# Predictions of a model fitted to DFT for real and hypothetical materials

Compound, Space group, Functional, Remark, Result
InFe₁₇Hg₄Zn₄, P4/m, ML-r2SCAN, -, E_form 0.13 eV/atom
non-crystalline (SiO₂)₀.₉₃₆(Al₂O₃)₀.₀₆₄, -, ML-r2SCAN, a learned potential made the glass, static relative permittivity 4.04